Rough figures, taken from calculations and perturbed at random

LaAlO3 in R-3c, P migration by the interstitial mechanism, rhombohedral, charge -1; approximate DFT-r2SCAN (remark: r2SCAN's barrier changed by -0.32 eV from the smaller supercell to the larger, so it may not be converged in the cell's size); migration barrier (in all three dimensions) 0.97 eV
C in Fd-3m, boron hopping between interstitial positions, diamond-cubic, charge state +1; approximate DFT-HSE06; migration barrier (in all three dimensions) 0.33 eV
Al2O3 in R-3c, Ga migration by the interstitial mechanism, corundum, charge +3; approximate DFT-r2SCAN; migration barrier (in all three dimensions) 2.46 eV
HfO2 in Pca21, diffusion of the Ti(Hf)-V(Hf) complex, polar orthorhombic, charge state -4; approximate DFT-HSE06; migration barrier (along [0 0 1]) 2.82 eV
CaF2 in Fm-3m, chlorine hopping between interstitial positions, fluorite-type, charge state -1; approximate DFT-r2SCAN (remark: In r2SCAN a form with the displaced host atom further from the guest, or the host further rearranged, lies up to 0.5 eV below the lowest compact form; The lowest form's or the saddle's largest moves, in the smaller cell and then in HSE06, add up to over 0.8 Å, so HSE06's value is less sure); migration barrier (in all three dimensions) 0.42 eV
ZnTe in F-43m, aluminum hopping between interstitial positions, zinc-blende, charge state +3; approximate DFT-r2SCAN (remark: In r2SCAN a form with the displaced host atom further from the guest, or the host further rearranged, lies up to 0.5 eV below the lowest compact form); migration barrier (in all three dimensions) 1.2 eV
BeO in P63mc, diffusion of the Cl(O)-V(O) complex, wurtzite, charge state +3; approximate DFT-r2SCAN (remark: The guest and the vacancy have formal charges of one sign, so they may repel, and be kept together only by the definition); migration barrier (within the (0 0 1) plane) 2.19 eV